Q: What does ML-r²SCAN give for monoclinic La2Al2ZnSi3O13 in Cm, No. 8?
A: The formation energy is -3.18 eV per atom.

Q: What does ML-r²SCAN give for rhombohedral ordered Mg0.5Zn4.5Ag in R-3m, No. 166?
A: The bulk modulus K is 91 GPa.

Q: What does ML-r²SCAN with HSE06's shift give for a-Y0.31As0.21Sb0.16Se0.32 (remark: a learned potential made the glass; this method failed a lab check)?
A: The estimated band gap energy by the Tauc method is 1.54 eV.

Task: estimate the ML-r²SCAN+rVV10 with HSE06 band edges result for cubic barium telluride (100) on a germanium dioxide (001) (P41212) substrate.
Answer: hole barrier from BaTe into GeO2 3.30 eV

Task: estimate the ML-HSE06 on a learned potential's paths result for S diffusing interstitially in rhombohedral magnesium indium chromium sulfide (Mg2InCr3S8) in R-3m, No. 166 (path: the easiest).
Answer: migration energy barrier 0.54 eV

Q: What does ML-r²SCAN give for monoclinic cobalt rhodium arsenide (CoRhAs4) in P21/c, No. 14?
A: The room-temperature resistivity is 51 μΩ·cm.

Q: What does an ML model of a learned potential give for amorphous lanthanum silicon aluminum oxynitride (Si/(La+Si+Al) = 0.33, Al/(La+Si+Al) = 0.09, N/(N+O) = 0.31)?
A: The dens. is 5.14 g cm⁻³.

Q: What does ML-r²SCAN+rVV10 give for trigonal iron yttrium selenide (FeYSe2) in P3m1, No. 156 (at a temperature of 300 K)?
A: The lattice thermal conductivity κ_l in the absence of isotopic disorder is 4.9 W/(m K).

Q: What does ML-r²SCAN give for KPaGeO5 in C2/c?
A: The low-frequency dielectric constant is 12.6.

Task: estimate the ML-r²SCAN with HSE06 band edges result for an YGa6 contact on silicon(111), with Ag segregated at the interface (remark: this method failed a lab check).
Answer: φ_Bn 0.40 eV

Task: estimate the ML-r²SCAN result for the hafnium oxide/Pb3Os interface (remark: a learned potential made the glass).
Answer: ideal work of separation with unrelaxed surfaces 0.22 J m⁻²

Q: What does an ML model of a dielectric-dependent hybrid + spin-orbit coupling give for β-Ga2O3/β-Al1.25Ga0.75O3 on β-AlIn0.5Ga0.5O3(010) (remark: this method failed a lab check)?
A: The hole barrier from β-Ga2O3 into β-Al1.25Ga0.75O3 is 0.09 eV.